{"compound": "VPtKO₄", "space_group": "C2/m, monoclinic", "method": "ML-r2SCAN meta-GGA", "electron band mass [m0]": 3.6}
{"compound": "CaGeB₂O₆", "space_group": "R3̄, rhombohedral", "method": "ML-r2SCAN meta-GGA", "effective mass of a hole (m*h) [m0]": 3.9}
{"compound": "Sb₃Os electrode on zirconia, with 7 O/nm² at the interface", "method": "ML-r2SCAN meta-GGA", "remark": "a learned potential made the glass; this method failed a lab check", "effective work function of the metal on the dielectric [eV]": 5.04}
{"compound": "Al₈La₃Sr (112̄6)", "space_group": "R3m, rhombohedral", "method": "ML-RPBE", "hydrogen adsorption energy calculated with the RPBE functional [eV]": -0.48}
{"compound": "a-Ge₀.₃₂Sb₀.₁₅Te₀.₃₃Se₀.₂", "method": "ML-r²SCAN with HSE06's shift", "remark": "a learned potential made the glass; this method failed a lab check", "estimated Tauc optical gap [eV]": 0.61}
{"compound": "ScMnB4", "space_group": "Pbam", "system": "neutral Mn vacancy, Mn-rich", "method": "ML-r2SCAN meta-GGA", "formation energy [eV]": 2.84}
{"compound": "YInAs2", "space_group": "P3m1", "system": "In and As on each other's sites, charge: 0", "method": "ML-r2SCAN meta-GGA", "total energy change on exchanging the positions of two nearby atoms [eV]": 2.60}
{"compound": "CuAu(101) on MoB2(01−12) (rhombohedral MoB2 structure)", "method": "ML-r²SCAN+rVV10", "remark": "this method failed a lab check", "ideal work of separation [J m⁻²]": 2.92}
{"compound": "a-Si₀.₁₁Sb₀.₁₈Te₀.₇₁", "method": "ML-r²SCAN+D3", "remark": "a learned potential made the glass", "energy of formation (E_form) [eV per atom]": 0.03}
{"compound": "LaYMoO6", "space_group": "C2/c", "method": "ML-HSE06 hybrid DFT", "enthalpy of formation [eV per atom]": -2.95}
{"compound": "AlTiAg₂ (001)", "space_group": "P2/m, monoclinic", "method": "ML-r2SCAN meta-GGA", "surface energy γ [J m⁻²]": 1.03}
{"compound": "Pnma Ni2Ge(001) on R-3m AgScO2(01-12)", "method": "ML-r²SCAN+rVV10 with HSE06 band edges", "remark": "this method failed a lab check", "Ec − EF at the interface [eV]": 1.32}
{"compound": "Ru₂MgTe₅", "space_group": "P2₁, monoclinic", "method": "ML-r2SCAN meta-GGA", "r2SCAN-BTE orientationally averaged lattice thermal conductivity at 300 K in the isotopically pure limit [W/(m·K)]": 7.0}
{"compound": "IrInS₃ (112̄0)", "space_group": "R3m, rhombohedral", "method": "ML-r2SCAN meta-GGA", "surface energy γ [J m⁻²]": 1.12}
{"compound": "Ni₆Ca₂Sb", "space_group": "C2/m, monoclinic", "method": "ML-r2SCAN meta-GGA", "compression modulus [GPa]": 112}
{"compound": "NiTeSe", "space_group": "Pnma, orthorhombic", "method": "ML-r2SCAN meta-GGA", "compression modulus [GPa]": 74}
{"compound": "Cr₃CoCl₁₂", "space_group": "P3̄1m, trigonal", "method": "ML-HSE06 hybrid DFT", "estimated electronic band gap [eV]": 2.81}
{"compound": "InBeSiN₃", "space_group": "P2₁, monoclinic", "method": "an ML model of a calculation of effective masses (r²SCAN on HSE06's structure, without spin-orbit coupling)", "average hole effective mass [m0]": 1.37}
{"compound": "a-Nb₀.₇₁Ba₀.₂₉O₂.₀₆₅", "method": "ML-r²SCAN with HSE06's shift", "remark": "a learned potential made the glass; this method failed a lab check", "estimated Tauc optical gap [eV]": 4.48}
{"compound": "a-Si–C–N (37 at.% Si, 28 at.% C and 35 at.% N, density 2.856 g/cm³)", "method": "ML-r2SCAN meta-GGA", "remark": "a learned potential made the glass", "static dielectric constant": 10.1}
{"compound": "Na2HfSeS2", "space_group": "P21/m", "system": "neutral Se vacancy, Se-rich", "method": "ML-r²SCAN+rVV10", "formation energy [eV]": 4.21}
{"compound": "Cd0.125Mg0.875S/In0.3125Al0.6875P on GaAs(110)", "method": "ML-HSE06 + SOC", "remark": "this method failed a lab check", "valence band offset Ev(Cd₀.₁₂₅Mg₀.₈₇₅S) − Ev(In₀.₃₁₂₅Al₀.₆₈₇₅P) [eV]": -1.75}
{"compound": "a-Ge₀.₁₉Si₀.₁₁Te₀.₇", "method": "ML-r²SCAN+D3", "remark": "a learned potential made the glass", "energy of formation (E_form) [eV per atom]": 0.05}
{"compound": "Sc₂Ge₂O₇", "space_group": "Pnc2, orthorhombic", "system": "vacancy-mediated Sc self-diffusion, ion charge: 3, path: the easiest", "method": "ML-HSE06 on a learned potential's paths", "migration energy ΔEm [eV]": 1.91}